Crystal  Space group  Case  Functional  Ionization energy [eV]
rhombohedral silver indium oxide (10-14)  R-3m, No. 166  from the bulk band edges  ML-HSE06  5.92